Estimates from a network trained on simulations for known or invented materials:

Within ML-r²SCAN, Li1 Si1 Zn2 [Pmmn] is found to have a shear modulus of 43.0 GPa.
Cd1 Mg3 Te6 Zn2 [Cm] was studied in ML-r²SCAN+rVV10, where its shear modulus equals 15.9 GPa.